To the reader: each result here is what a machine-learned model estimates the named functional would give, not a calculation or measurement. Some random noise has been added.

Our estimated r²SCAN estimate of the interfacial segregation energy for interstitial C at the SiGe (001) face beneath a layer of YZn (remark: an idealized interface) is -3.3 eV.
In this work, the segregation energy per atom (most stable interface position minus a position inside the semiconductor) for the Sc_i defect at the plane of contact between Ni$_{3}$Si (Cu3Au type) and SiGe (001) (remark: an idealized interface) at the estimated r²SCAN level is about -2.6 eV.
Estimated r²SCAN puts the solute segregation energy (energy with the dopant at its preferred interface site less that with it in the semiconductor) for Te occupying one Ge site at the buried interface of Pd$_{2}$Si-covered Ge (111) (remark: an idealized interface) at about -1.64 eV.
Going by estimated r²SCAN, the best-site segregation energy (interface minus semiconductor interior) for Mg on a host lattice site at an interface site in the ZrGe$_{2}$/Ge (110) stack (remark: an idealized interface) should be about -1.93 eV.
The value we adopt for the estimated r²SCAN interfacial segregation energy of the PdGe/Si (111) interface with the Zn-on-Si substitution (remark: an idealized interface) is about -2.07 eV.
Within estimated r²SCAN, the segregation energy per atom (most stable interface position minus a position inside the semiconductor) for Pt at an interstitial site at the Si (001) face beneath a layer of amorphous SiO$_{1.22}$N$_{0.52}$ (remark: an idealized interface; a learned potential made the glass) comes to -0.5 eV.
Next is the C_i defect at the interface of Si (111) with an overlayer of Zn (hcp) (remark: an idealized interface), where estimated r²SCAN puts the interfacial segregation energy at -1.1 eV.
Property: segregation energy (minimum dopant energy over interface sites minus its energy within the semiconductor); system: interstitial Pd at the interface between LaGe and Si (111) (remark: an idealized interface); estimated r²SCAN value: about -1.5 eV.
Based on estimated r²SCAN, the interface segregation energy (referenced to the dopant inside the semiconductor, negative if the best interface site attracts it) for C at an interstitial site at the boundary between Ge (110) and a film of Sc (remark: an idealized interface) is estimated at -4.2 eV.
When a substitutional S atom at an interface site in the PtZn/Si (001) stack (remark: an idealized interface) is treated with estimated r²SCAN, the bulk-to-interface segregation energy is about -2.2 eV.
Using estimated r²SCAN, we find that the interfacial dopant segregation energy for a single In atom replacing Si in the interfacial region of HfH$_{2}$/Si (111) (remark: an idealized interface) is -1.0 eV.
Note on an interface between W and Si (111) containing the H interstitial (remark: an idealized interface): dopant segregation energy (positive if the dopant prefers the semiconductor interior to every interface site) with estimated r²SCAN is -0.9 eV.
For the segregation energy (minimum dopant energy over interface sites minus its energy within the semiconductor) for the Mo_i defect located at the Si (111)/Nb$_{6}$C$_{5}$ boundary (remark: an idealized interface), the estimated r²SCAN value is -2.0 eV.
What does estimated r²SCAN give for the segregation energy per dopant atom of substitutional Sn at the Tm/SiGe (001) interface (remark: an idealized interface)? about -0.45 eV.
We report the estimated r²SCAN segregation energy for the EuSi$_{2}$/Si (110) interface with an interstitial C atom (remark: an idealized interface) as -3.0 eV.
The energy of segregation (dopant at the optimal interface site minus dopant in the semiconductor) that estimated r²SCAN assigns to Co at an interstitial site at the plane of contact between YS (relaxed from COD 1539528) and Si (111) (remark: an idealized interface) is -1.6 eV.
Turning to an extra Pd atom between lattice sites at the junction of Ta (bcc) and SiGe (110) (remark: an idealized interface), the estimated r²SCAN segregation energy per atom (most stable interface position minus a position inside the semiconductor) amounts to about -1.6 eV.
